{"compound": "Y-In-Al compound Y2InAl3", "space_group": "P4/mmm, tetragonal", "method": "ML-r2SCAN", "elastic shear modulus [GPa]": 44.1}
{"compound": "lutetium vanadium oxide (Lu2V2O7)", "space_group": "C2/m, monoclinic", "method": "ML-r2SCAN", "elastic shear modulus [GPa]": 46.8}
{"compound": "Pt-Zn-Ga compound Pt2ZnGa8", "space_group": "P4/mmm, tetragonal", "method": "ML-r2SCAN", "elastic shear modulus [GPa]": 22.1}
{"compound": "silicon(II) oxide", "space_group": "P6422, hexagonal", "method": "ML-r2SCAN", "elastic shear modulus [GPa]": 39.5}
{"compound": "Al6Sn4W15S10", "space_group": "Pm", "method": "ML-r2SCAN", "elastic shear modulus [GPa]": 42.6}
{"compound": "Na2Ni3Te4", "space_group": "Fddd", "method": "ML-r2SCAN+rVV10", "elastic shear modulus [GPa]": 11.5}
{"compound": "Cr3Co2SiC", "space_group": "Fd-3m, cubic", "method": "ML-PBEsol", "elastic shear modulus [GPa]": 150}
{"compound": "C12H13O9Rb", "space_group": "P-1", "method": "ML-r2SCAN+rVV10", "elastic shear modulus [GPa]": 8.0}
{"compound": "Hf6Nb3Re2SiC5", "space_group": "P-3m1, trigonal", "method": "ML-r2SCAN", "elastic shear modulus [GPa]": 137}
{"compound": "La-Mg-Zr compound LaMgZr2", "space_group": "P4mm, tetragonal", "method": "ML-r2SCAN", "elastic shear modulus [GPa]": 26.9}
{"compound": "BaAuF6", "space_group": "P-1", "method": "ML-r2SCAN", "elastic shear modulus [GPa]": 20.9}
{"compound": "Ra-Hg-Ni compound Ra5Hg3Ni", "space_group": "Cmcm, orthorhombic", "method": "ML-r2SCAN+D4", "elastic shear modulus [GPa]": 8.6}
{"compound": "C14Cs16PdN8O10", "space_group": "P-1", "method": "ML-r2SCAN+rVV10", "elastic shear modulus [GPa]": 6.8}
{"compound": "Ca6Sc12Zn5Cd4In18", "space_group": "P-3m1, trigonal", "method": "ML-r2SCAN", "elastic shear modulus [GPa]": 38.0}
{"compound": "hafnium niobium silicide (Hf2Nb3Si4)", "space_group": "P21/c, monoclinic", "method": "ML-PBEsol", "elastic shear modulus [GPa]": 118}
{"compound": "Na3Sc2Sb3O12", "space_group": "P1, triclinic", "method": "ML-r2SCAN+U", "elastic shear modulus [GPa]": 70}
{"compound": "Pt-Ag-Au compound PtAg6Au5", "space_group": "Immm, orthorhombic", "method": "ML-r2SCAN", "elastic shear modulus [GPa]": 33.5}
{"compound": "LiCa7Si21Rh28Au3", "space_group": "P4/mmm, tetragonal", "method": "ML-r2SCAN", "elastic shear modulus [GPa]": 74}
{"compound": "Sc6Ti(CN2)2N6", "space_group": "C2/m, monoclinic", "method": "ML-r2SCAN", "elastic shear modulus [GPa]": 72}
{"compound": "La2OS2", "space_group": "P21/c", "method": "ML-r2SCAN", "elastic shear modulus [GPa]": 36.6}
{"compound": "Sn-Rh-Zn compound Sn4Rh3Zn", "space_group": "I4mm, tetragonal", "method": "ML-r2SCAN", "elastic shear modulus [GPa]": 52}
{"compound": "sodium nickel molybdenum oxide (Na2Ni2Mo3O12)", "space_group": "P212121, orthorhombic", "method": "ML-r2SCAN+U", "elastic shear modulus [GPa]": 31.8}
{"compound": "PdTiCl6", "space_group": "R-3", "method": "ML-r2SCAN", "elastic shear modulus [GPa]": 10.7}
{"compound": "Rh-Pt-Al compound RhPt3Al4", "space_group": "Pm, monoclinic", "method": "ML-r2SCAN", "elastic shear modulus [GPa]": 71}